Surrogate-model predictions

With surrogate r2SCAN+rVV10, we obtain for the rhombohedral CaGa2As2 (10-14)/rhombohedral InBO3 (10-14) interface a work of separation per unit area of 1.29 J m⁻².
Calculations on Ta-terminated TaN (10−11) (tungsten carbide structure) covered by Ba (110) with surrogate r2SCAN+rVV10 (remark: this method has passed no lab check, and failed one on pairs that react) yield an interface separation energy of 1.97 J m⁻².
With surrogate r2SCAN+rVV10, we obtain for the orthorhombic Pt2Ge3 (201)/monoclinic Nb2Se3 (10-1) interface a work of separation per unit area of 0.97 J m⁻².
With surrogate r2SCAN+rVV10, we obtain for the orthorhombic Ag3PSe4 (010)/cubic AlAs (111)A interface a work of separation per unit area of 0.96 J m⁻².
With surrogate r2SCAN+rVV10, we obtain for the TiAl3-type NbGa3 (112)/cubic RuAl (110) interface a work of separation per unit area of 3.78 J m⁻².
Calculations on R3m MoS2(0001) on C2/c BiO2(100) with surrogate r2SCAN+rVV10 yield a work of separation per unit area of 0.23 J m⁻².
Calculations on the hexagonal MnSb (10-10)/orthorhombic Sr2SnS4 (100) interface with surrogate r2SCAN+rVV10 (remark: this method failed a lab check: work of separation) yield a work of separation per unit area of 0.6 J m⁻².
Calculations on Pmn21 Cu3PSe4(110) on I41/a BaAu2O4(100) with surrogate r2SCAN+rVV10 yield a work of separation per unit area of 1.3 J m⁻².
Calculations on P-62m Pd2Si(10-10) on Cmcm ScSi(111) with surrogate r2SCAN+rVV10 yield a work of separation per unit area of 2.89 J m⁻².
Calculations on the orthorhombic RuB2 (100)/hexagonal NbAu2 (10-10) interface with surrogate r2SCAN+rVV10 yield a work of separation per unit area of 5.22 J m⁻².
With surrogate r2SCAN+rVV10, we obtain for Pnma SrRuO3(010) on Pnma CaSnO3(010) (remark: this method failed a lab check: work of separation) a work of separation per unit area of 3.02 J m⁻².
With surrogate r2SCAN+rVV10, we obtain for the cubic YPd3 (100)/orthorhombic SrHfO3 (010) interface (remark: this method failed a lab check: work of separation) a work of separation per unit area of 2.46 J m⁻².